Estimates, from a fitted model

# ML-estimated highest phonon frequency [cm⁻¹]; ML-estimated bulk modulus B [GPa]
V3Co2As3WO21: 1063, 63
BeSn3TeS3: 523, 37.7
CaC2N2Cl4: 1617, 15.3
La3Cr4O16F: 972, 73
Ta3SiI: 415, 78
FeCrO2: 588, 156
CaGe2MgO6: 878, 107
CdY2O4: 593, 138